Neural-network predictions for real and hypothetical materials (not first-principles results):

formula  space group  system  functional  remark  result
ZrC (100)–ML HfSe₂ interface  -  -  ML-r2SCAN+rVV10  -  unrelaxed work of separation W_sep 0.69 J/m^2
Hf7Sc7Ga7Bi2O38  R3m  at 300 K  ML-r2SCAN meta-GGA  -  lattice thermal conductivity without isotope scattering 2.72 W/mK
HfTe₂–ML SnSe interface  -  -  ML-r2SCAN+rVV10  -  unrelaxed work of separation W_sep 0.33 J/m^2
AlGaN₂ (000-1)/Pt₃In interface  -  -  ML-r2SCAN with HSE06 band edges  this method failed a lab check  Φ_Bn 2.83 eV